A fitted model's guesses (not first-principles results)

At the ML-r2SCAN+rVV10 level, Rb4TeSe [P21/m] shows a predicted band gap of 1.93 eV. According to ML-r²SCAN, Nb2Be3Si [R-3m] has a predicted band gap of 0.00 eV.